A fitted model's guesses for materials that may not exist.

With ML-r2SCAN, we obtain for TaCrRhNi [Pmmm, No. 47] a plasma frequency of 4.5 eV.
Calculations on La$_{8}$Co$_{3}$Mn [Cmmm, No. 65] with ML-r2SCAN yield a plasma frequency of 2.3 eV.
With ML-r2SCAN, we obtain for La$_{36}$ScFe$_{4}$Si$_{22}$Sn$_{2}$Ge$_{3}$ [I$\bar{4}$2m, No. 121] a plasma frequency of 1.0 eV.
With ML-r2SCAN, we obtain for La16CrCu7Ni8 [P4/mmm] a plasma frequency of 3.2 eV.
With ML-r2SCAN, we obtain for LaMg2Au2Si2 [P-62m] a plasma frequency of 3.8 eV.
Calculations on Sr$_{2}$Rh$_{3}$Sn$_{5}$ [Ibam, No. 72] with ML-r2SCAN yield a plasma frequency of 2.6 eV.
With ML-r2SCAN, we obtain for VW$_{2}$Mo$_{5}$ [I4/mmm, No. 139] a plasma frequency of 7.3 eV.
With ML-r2SCAN, we obtain for Ca5AgZn2 [I4/mcm] a plasma frequency of 3.0 eV.
Calculations on Ag$_{2}$SnTe$_{3}$ [Imm2, No. 44] with ML-r2SCAN yield a plasma frequency of 0.7 eV.
Calculations on Sr$_{4}$Rh$_{2}$Cu$_{5}$ [P2/m, No. 10] with ML-r2SCAN yield a plasma frequency of 3.0 eV.
Calculations on Ti$_{4}$CuAuN$_{2}$ [P$\bar{6}$m2, No. 187] with ML-r2SCAN yield a plasma frequency of 3.0 eV.
Calculations on MgZr$_{3}$PdPt$_{2}$Zn$_{2}$ [Amm2, No. 38] with ML-r2SCAN yield a plasma frequency of 3.5 eV.
Calculations on Cu$_{2}$Te$_{2}$S [C2/m, No. 12] with ML-r2SCAN+rVV10 yield a plasma frequency of 3.2 eV.
Calculations on LaPt2Ga4 [Pnma] with ML-r2SCAN yield a plasma frequency of 3.9 eV.
With ML-r2SCAN, we obtain for Nb$_{4}$Rh$_{5}$In [P4/mmm, No. 123] a plasma frequency of 6.1 eV.
With ML-r2SCAN, we obtain for Mg$_{14}$Al$_{2}$Zn$_{3}$In$_{2}$Ga$_{3}$ [P2/m, No. 10] a plasma frequency of 5.5 eV.
With ML-r2SCAN, we obtain for Sc$_{5}$Al$_{2}$Sb [I4/mcm, No. 140] a plasma frequency of 1.9 eV.
With ML-r2SCAN, we obtain for Pt$_{9}$Ga$_{2}$Sb [P4/mmm, No. 123] a plasma frequency of 2.3 eV.
With ML-r2SCAN+U, we obtain for Na2FeRh3O8 [R-3m] a plasma frequency of 0.7 eV.
Calculations on K$_{3}$SrTh$_{2}$S$_{6}$ [C2/m, No. 12] with ML-r2SCAN+rVV10 yield a plasma frequency of 1.7 eV.
With ML-r2SCAN, we obtain for Al$_{5}$Sn$_{3}$ [I4/mcm, No. 140] a plasma frequency of 7.1 eV.
Calculations on La$_{6}$Tl$_{2}$P$_{2}$Se$_{5}$ [R$\bar{3}$m, No. 166] with ML-r2SCAN+rVV10 yield a plasma frequency of 2.2 eV.
With ML-r2SCAN, from the Fermi surface, we obtain for Zr$_{3}$VP$_{4}$Pd$_{4}$ [Immm, No. 71] a mean plasma frequency of 1.8 eV.
With ML-r2SCAN, we obtain for Ba$_{13}$GaCu$_{3}$Pt$_{3}$Rh [P4/nmm, No. 129] a plasma frequency of 1.9 eV.